Learned estimates of DFT results for materials that may not exist (not first-principles results):

Calculations on non-crystalline (SiO2)0.59(BaO)0.31(SnO2)0.1 with ML-r2SCAN (remark: a learned potential made the glass) yield a low-frequency dielectric constant of 9.